README: all listed values are machine-learned estimates of what the stated method would give and should not be cited as calculations or measurements. Some random noise has been added.

Estimated r2SCAN | the Ni interstitial at the interface of Ti on SiGe(001) (remark: an idealized interface) | segregation energy (dopant energy at the best interface site minus that inside the semiconductor) | -1.94 eV
For the binding energy (drop in energy from two distant neutral defects to one neutral pair) for an extra Ru atom between lattice sites paired with Br substituting for O at nearest-neighbour distance in quartz-type GeO2, the estimated HSE06 value is 0.6 eV.
Modelling Mg occupying one Si site with one Mn atom in place of a host Si atom as its nearest neighbour in SiGe (F-43m) (remark: all defects neutral) with estimated HSE06, one finds that the pairwise binding energy is 0.9 eV.
Next is Au(001) deposited over Al at a dose of 1.1e15 cm^-2 on ζ-Fe2N-type W2C(101) (remark: not checked against measurements), where estimated r2SCAN puts the interfacial work of separation at 2.83 J/m2.
The dopant segregation energy (positive if the dopant prefers the semiconductor interior to every interface site) obtained with estimated r2SCAN for one Sc atom in an interstitial position at the interface of MgPd on Si(111) (remark: an idealized interface) is -2.28 eV.
Within estimated r2SCAN, the work of separation (relaxed separated slabs minus the joined interface, per unit area, with the impurity on its preferred side) for Ru(0001)/C-ended ζ-Fe2N-type W2C(110) with a sheet density of 3.3e14 B atoms per cm² between film and substrate (remark: not checked against measurements) comes to 3.5 J/m².
Turning to a pair of adjacent defects in bulk 2H-WS2 comprising Ni on the W sublattice and interstitial O, the estimated HSE06 pairing energy (isolated neutral defects minus neutral pair, positive if bound) amounts to 1.04 eV.
For Ce(111)/MoB(110) (α-MoB structure) with 0.88 ML of Zr between film and substrate (remark: not checked against measurements), the estimated r2SCAN relaxed film-substrate work of separation is 2.40 J/m2.
Entry for a layer of CuAu(101) on a substrate of TiSi2(010) (C49 structure) with S at 0.15 monolayer coverage sandwiched between them (remark: not checked against measurements): estimated r2SCAN relaxed separation work (lower of the values for leaving the impurity on the film or on the substrate) = 1.1 J/m2.
Based on estimated HSE06, the binding energy (drop in energy from two distant neutral defects to one neutral pair) for a vacancy on the Si sublattice next to one Bi atom in place of a host Hf atom in hafnon, HfSiO4 is estimated at 3.68 eV.
The entry for Zn occupying one Si site in the interfacial region of TiAl3/Si(001) (remark: an idealized interface) records the estimated r2SCAN segregation energy (energy change on moving the dopant from inside the semiconductor to its most stable interface site) as -2.2 eV.
